Estimates from a network trained on simulations for possibly hypothetical materials (not simulated directly)

ML-RPBE predicts that the (112) surface of Gd2Ni2Fe (#71) has a RPBE adsorption energy of N of -1.05 eV. an ML model of the study of adsorption in HSE06+D4 (starting from r2SCAN's structures) gives the (20-23) surface of LiCuSb (#187) a sulfur adsorption energy E_ads at the HSE06-D4 level of -1.10 eV.